Estimates from a network trained on simulations for possibly hypothetical materials (not simulated directly):

Calculations on a calcium-site vacancy in Ca4Si2O7F2 [P21/c] (defect formation energy minimized over growth conditions) with ML-r²SCAN with HSE06 band edges (remark: further charges may be stable) yield an E_form (E_F at midgap) of 0.47 eV. Calculations on Sr on Ba's site in BaNbSbO6 [P-31c] (in the growth that favours it most) with ML-r²SCAN with HSE06 band edges (remark: further charges may be stable) yield an E_form (E_F at midgap) of 0.21 eV. With ML-r²SCAN with HSE06 band edges, we obtain for antisite sulfur on the boron sublattice in Pd3B2S6 [C2/c] (defect formation energy minimized over growth conditions) (remark: further charges may be stable) an E_form (E_F at midgap) of 2.35 eV. With ML-r²SCAN with HSE06 band edges, we obtain for a lanthanum-on-strontium substitution in Sr2ScGaO5 [Ima2] (defect formation energy minimized over growth conditions) (remark: further charges may be stable) an E_form (E_F at midgap) of -0.55 eV. With ML-r²SCAN+rVV10 with HSE06 band edges, we obtain for Al on Zn's site in Zn4TeSe3 [R3m] (in the growth that favours it most) (remark: further charges may be stable) an E_form (E_F at midgap) of 0.14 eV. With ML-r²SCAN with HSE06 band edges, we obtain for an yttrium-site vacancy in Sr2YGaS5 [Cmc21] (defect formation energy minimized over growth conditions) (remark: further charges may be stable) an E_form (E_F at midgap) of 2.01 eV. With ML-r²SCAN with HSE06 band edges, we obtain for a barium-site vacancy in Ba6TiNb4O18 [R-3m] (defect formation energy minimized over growth conditions) (remark: further charges may be stable) an E_form (E_F at midgap) of 1.12 eV. Calculations on a chlorine-on-sulfur substitution in AgCd2AlS4 [I-42m] (defect formation energy minimized over growth conditions) with ML-r²SCAN with HSE06 band edges (remark: further charges may be stable) yield an E_form (E_F at midgap) of 0.56 eV. Calculations on a lithium-on-magnesium substitution in MgF2 [P42/mnm] (defect formation energy minimized over growth conditions) with ML-r²SCAN with HSE06 band edges (remark: further charges may be stable) yield an E_form (E_F at midgap) of -1.01 eV. Calculations on an arsenic interstitial in Cu2CdSnS4 [Ibam] with an ML model of the study of a defect (r²SCAN+rVV10, against HSE06's band edges) (remark: further charges may be stable) yield a defect formation energy at mid-gap under the most favorable growth conditions of 2.41 eV. Calculations on an arsenic interstitial in ScNiBi [F-43m] (defect formation energy minimized over growth conditions) with ML-r²SCAN with HSE06 band edges (remark: further charges may be stable) yield an E_form (E_F at midgap) of 3.30 eV. With ML-r²SCAN with HSE06 band edges, we obtain for a sodium-on-strontium substitution in Sr4SbNTe [Cmcm] (defect formation energy minimized over growth conditions) (remark: further charges may be stable) an E_form (E_F at midgap) of 0.58 eV. Calculations on a carbon-on-oxygen substitution in Be3AlPON4 [P21] (defect formation energy minimized over growth conditions) with ML-r²SCAN with HSE06 band edges (remark: further charges may be stable) yield an E_form (E_F at midgap) of 3.74 eV. Calculations on a gallium-on-bismuth substitution in Bi2O3 [Pccn] (defect formation energy minimized over growth conditions) with ML-r²SCAN with HSE06 band edges (remark: further charges may be stable) yield an E_form (E_F at midgap) of 1.49 eV. Calculations on an aluminum-on-magnesium substitution in MgSiP2 [I-42d] (defect formation energy minimized over growth conditions) with ML-r²SCAN with HSE06 band edges (remark: further charges may be stable) yield an E_form (E_F at midgap) of 0.05 eV. With ML-r²SCAN with HSE06 band edges, we obtain for antisite tantalum on the indium sublattice in Ta2In2SO7 [Pmn21] (defect formation energy minimized over growth conditions) (remark: further charges may be stable) an E_form (E_F at midgap) of -0.27 eV.